Machine-learning estimates, not calculations

2H-AlN, Mg_Al-Ni_Al pair by ML-estimated HSE06 => binding energy for E_F pinned at the valence band's top 0.25 eV
monoclinic ZrO2, Y on the Zr site beside Sb replacing a Zr atom by surrogate HSE06 => energy lowering upon pairing, Sb_Zr(+1) + Y_Zr(-1) → Sb_Zr–Y_Zr(0) 0.32 eV
2H-WSe2, As substituting for W paired with an O atom at an interstitial site by ML-HSE06 => binding energy (positive if they attract) (As_W(-1) + O_i(0) → As_W–O_i(-1)) 0.21 eV
bixbyite In2O3 [Ia-3], arsenic substituting for oxygen paired with tungsten in place of one indium atom by ML-predicted HSE06 => stabilization energy of the pair in As_O(+5) + W_In(+3) → As_O–W_In(+8) -3.5 eV
diamond cubic Si [Fd-3m], single Pd atom replacing Si paired with interstitial Cu at nearest-neighbour distance by estimated HSE06 => neutral-state association energy 1.05 eV
HfZrO4 [Pc], 1NN complex of substitutional Ge on the Zr site with a single Li interstitial, an ordered alloy by estimated HSE06 => binding energy of the pair in charge state -1 0.84 eV
wurtzite GaN, Be at a Ga site next to a Hf_Ga substitution by ML-estimated HSE06 => binding energy in the neutral charge state 3.38 eV
cuprite Cu2O, single Be atom replacing Cu and a single As atom replacing O on neighbouring sites by ML-HSE06 => binding energy (positive if they attract) (As_O(0) + Be_Cu(+1) → As_O–Be_Cu(+1)) 0.96 eV
4H-SiC [P63mc], Zr_C substitution beside Al on the C site by ML-estimated HSE06 => complex binding energy for total charge +1 1.19 eV
rutile SnO2, interstitial Cu atom immediately neighbouring the O monovacancy by surrogate HSE06 => reaction energy gain for v_O(+2) + Cu_i(+2) → v_O–Cu_i(+4) -1.2 eV
wurtzite ZnO [P63mc], Li interstitial beside a C interstitial by ML-estimated HSE06 => binding energy for C_i(+2) + Li_i(+1) → C_i–Li_i(+3) -0.8 eV
alpha-quartz SiO2, Lu on Si's site next to Sr on Si's site by surrogate HSE06 => complex binding energy, Lu_Si(-1) + Sr_Si(0) → Lu_Si–Sr_Si(-1) 1.66 eV
corundum (Al2O3), complex of a Be atom at an interstitial site and a Cu interstitial by ML-estimated HSE06 => binding energy of the complex formed via Be_i(+2) + Cu_i(+3) → Be_i–Cu_i(+5) -1.67 eV
zinc-blende SiGe [F-43m], W_Si-Zn_Ge pair, an ordered alloy by estimated HSE06 => binding energy when E_F lies at mid-gap 1.51 eV
β-Ga2O3, Fe on Ga's site next to Si on Ga's site by ML-HSE06 => E_B (neutral) 0.86 eV
zircon, ZrSiO4, Nb at a Zr site beside As replacing an O atom by ML-HSE06 => binding energy (positive if they attract) (As_O(0) + Nb_Zr(+1) → As_O–Nb_Zr(+1)) 0.62 eV